These calculated values have been blurred a little, so none is exact

MgO [Fm-3m], 1NN complex of the V_Mg defect with substitutional Al on the Mg site by approximate HSE06 → binding energy (positive if they attract) (Al_Mg(+1) + v_Mg(+1) → Al_Mg–v_Mg(+2)) 0.18 eV
ZB GaAs, substitutional Ga on the As sublattice next to Mg replacing a Ga atom by approximate HSE06 → pair binding energy at total charge -2 -0.3 eV